Calculated results with some random noise added

| Crystal | Case | Method | Remark | Result |
|---|---|---|---|---|
| monoclinic ZrO2 | V_O-V_Zr pair | approximate HSE06 | - | E(-2/-3) − E_VBM 4.55 eV |
| 2H-AlN | complex of a Mg atom occupying an Al site and Zn replacing an Al atom | approximate HSE06 | - | binding energy when E_F lies at the conduction band's bottom -0.71 eV |
| polar orthorhombic HfO2 | tantalum in place of one hafnium atom beside aluminum at a hafnium site | approximate HSE06 | some electrons of Al_Hf–Ta_Hf(-5) may be the host's own; Al_Hf–Ta_Hf(-5) may not be converged; some electrons of Ta_Hf(-4) may be the host's own | binding energy (attraction positive) for Al_Hf(-1) + Ta_Hf(-4) → Al_Hf–Ta_Hf(-5) -0.56 eV |
| zinc-blende GaP | Cd on Ga's site next to Cd on Ga's site | approximate HSE06 | - | reaction energy gain for Cd_Ga(-1) + Cd_Ga(-1) + h⁺ → Cd_Ga–Cd_Ga(-1) 0.3 eV |